crystal; space group; system; method; remark; result
monolayer antimonene/Ag(110) interface; -; -; ML-r2SCAN+rVV10; -; work per unit area to rigidly separate the interface 0.9 J m-2
amorphous SiO2–HfO2 dielectric stack incorporating a layer of Ca–Gd–O with cation fractions of 75% Ca and 25% Gd; -; -; ML-r2SCAN meta-GGA; "a learned potential made the glass; this method failed a lab check; the HfO2 is largely crystalline"; change in threshold voltage -0.78 V
AgCe3GeS7; No. 173; -; ML-r2SCAN+rVV10; -; average LTC at room temperature excluding isotope scattering, from r2SCAN Boltzmann transport calculations 2.0 W m⁻¹ K⁻¹
As2Te3; No. 12; O at the As position (O_As), under the most favorable growth conditions for the defect; ML-r2SCAN+rVV10 with HSE06 band edges; further charges may be stable; formation energy with the Fermi level at midgap 1.2 eV